Calculated results with some random noise added

Calculations on the nearest-neighbour configuration of the P_In substitutional defect and Be occupying one In site in ZB InP with approximate HSE06 yield a binding energy (positive if they attract) (Be_In(-1) + P_In(+1) → Be_In–P_In(0)) of 0.37 eV. With approximate HSE06, we obtain for the W_In-V_Zn complex in InGaZnO4 [P2/m] (an ordered alloy) a position of the +2/+1 level above the VBM of 0.23 eV. With approximate HSE06, we obtain for the Ti_Ge-V_Ge pair [-4] in rutile GeO2 an activation energy for migration (along [0 0 1]) of 3.7 eV. Calculations on Cl on O's site next to Mg on Cu's site in cuprite Cu2O with approximate HSE06 (remark: Cl_O–Mg_Cu(0) can rearrange into a lower defect; Cl_O–Mg_Cu can rearrange into a lower defect) yield a binding energy (positive if they attract) (between neutral defects) of 1.01 eV. Calculations on a vanadium-for-silicon substitution adjacent to a fluorine-for-carbon substitution in 4H-SiC with approximate HSE (remark: at or just beyond a band edge in HSE06) yield a (-/2-) defect level above the top of the valence band of 3.62 eV. Calculations on Mn on interstitial sites carrying total charge +1 in SiGe [F-43m] (ordered zinc-blende, unpaired electrons: 4) with approximate r2SCAN yield a long-range migration barrier (in all three dimensions) of 0.74 eV. Calculations on Ni(i) [0] in GaAs [F-43m] (zinc-blende) with approximate HSE06 yield an energy barrier for diffusion (excluding formation) (in all three dimensions) of 0.65 eV. Calculations on magnesium substituting for gallium paired with the phosphorus vacancy in zinc-blende GaP with approximate HSE06 yield a position of the -2/-3 level above the VBM of 2.62 eV. With approximate HSE06, we obtain for Al on the Sn sublattice in the first coordination shell of the Al_Sn substitutional defect in rutile SnO2 [P42/mnm] a binding energy (positive if they attract) (between neutral defects) of 0.43 eV. With approximate HSE06, we obtain for the Ga_Si substitutional defect and Zr at a site normally held by Si side by side in alpha-quartz SiO2 [P3221] a binding energy (positive if they attract) (Ga_Si(-1) + Zr_Si(0) → Ga_Si–Zr_Si(-1)) of 0.18 eV. Calculations on Y substituting for Hf and the N-on-O substitution on neighbouring sites in polar orthorhombic HfO2 with approximate HSE06 yield a transition level above valence band (+1/0) of 2 eV. Calculations on the -1 state of diffusing F interstitials in zircon, ZrSiO4 with approximate r2SCAN yield a migration enthalpy (along [0 0 1]) of 0.43 eV. With approximate HSE06, we obtain for Te at a site normally held by Si in the first coordination shell of one Ge atom in place of a host Si atom in silicon a +1/0 level, VBM-referenced of 0.96 eV. With approximate r2SCAN, we obtain for interstitial Sb with charge -1 in Si2N2O (orthorhombic) a kinetic barrier to long-range diffusion (along [0 0 1]) of 1.23 eV. Calculations on substitutional Mn on the Ga site in the first coordination shell of Cd substituting for Ga in wurtzite GaN with approximate HSE06 yield a neutral complex dissociation energy of 1.48 eV. With approximate r2SCAN, we obtain for the -2 state of substitutional Ge on the C sublattice diffusing with a C vacancy in C [Fd-3m] (diamond-cubic) a kinetic barrier to long-range diffusion (in all three dimensions) of 8.14 eV. Calculations on C on O's site in β-Ga2O3 [C2/m] with approximate HSE06 yield a 0/-1 thermodynamic level (from VBM) of 3.75 eV. With approximate HSE06, we obtain for Te on As's site next to Te on As's site in zinc-blende AlAs (remark: the host may rearrange around Te_As–Te_As(0)) a +2/0 thermodynamic level (from VBM) of 2.26 eV. Calculations on the C_Al-C_O complex in alpha-Al2O3 [R-3c] with approximate HSE06 (remark: C_Al–C_O(+5) may not be converged; the host may rearrange around C_Al–C_O(+5); C_O(+4) may not be converged; a level of C_Al–C_O may be missing) yield a binding energy of the +5 complex of 2.84 eV. Calculations on C hopping via vacancies in ZrO2 [P21/c] (monoclinic, on O's site, paired with a vacancy of O, charge 0) with approximate r2SCAN yield an energy barrier for diffusion (excluding formation) (along [0 1 0]) of 2.15 eV. Calculations on vacancy-mediated aluminum diffusion in CdTe [F-43m] (zinc-blende, on Cd's site, paired with a vacancy of Cd, charge -1) with approximate r2SCAN yield an activation energy for migration (in all three dimensions) of 1.49 eV. With approximate r2SCAN, we obtain for O interstitial in the 0 charge state in germanium (remark: At the highest saddle the closed shell isn't the lowest electronic state) a migration barrier (in all three dimensions) of 1.97 eV. With approximate HSE06, we obtain for Ca substituting for Al and O at a site normally held by N on neighbouring sites in wurtzite AlN a fixed-charge binding energy for Ca_Al(0) + O_N(+1) → Ca_Al–O_N(+1) of 0.97 eV. With approximate HSE06, we obtain for Al on In's site next to Hf on In's site in bixbyite In2O3 a binding energy (positive if they attract) (Fermi level at mid-gap) of 0.32 eV. With approximate HSE06, we obtain for a single Mg atom replacing B directly beside a vacancy on the B sublattice in hexagonal BN (remark: Mg_B–v_B(+1) can rearrange into a lower defect; Mg_B–v_B(0) can rearrange into a lower defect; Mg_B–v_B(0) has rearranged away from the named sites; Mg_B–v_B can rearrange into a lower defect) a +1/0 level, VBM-referenced of 0.47 eV. Calculations on the Al_Y-Ca_Y complex in bixbyite Y2O3 with approximate HSE06 yield a thermodynamic 0/-1 level above the valence band of 1.74 eV. With approximate HSE06, we obtain for Sn at a Zn site in zincite (ZnO) (remark: at or just beyond a band edge in HSE06) a transition level above valence band (+1/0) of 2.19 eV. Calculations on the Mg_Hf substitutional defect paired with Si occupying one Hf site at nearest-neighbour distance in Hf0.5Zr0.5O2 in hafnia's polar orthorhombic form, with Hf and Zr in alternate (001) planes with approximate HSE06 (remark: the host may rearrange around Mg_Hf–Si_Hf(0)) yield a transition level above valence band (0/-2) of 1.55 eV. Calculations on Zn substituting Nb and migrating via a Nb vacancy in Nb (bcc) with approximate r2SCAN yield a migration barrier (in all three dimensions) of 0.57 eV. Calculations on the +3 state of interstitially diffusing Sb in LiTaO3 [R3c] (rhombohedral) with approximate r2SCAN yield a rate-limiting migration barrier (within the (0 0 1) plane) of 4.14 eV. With approximate HSE06, we obtain for a complex of substitutional Al on the Si sublattice and a missing N atom in beta-Si3N4 [P63/m] a +2/0 level relative to the VBM of 0.87 eV. With approximate HSE06, we obtain for a missing zinc atom beside phosphorus on the tellurium site in zinc-blende ZnTe (remark: P_Te–v_Zn can rearrange into a lower defect) a pair binding energy (P_Te(-1) + v_Zn(-1) → P_Te–v_Zn(-2)) of -0.58 eV.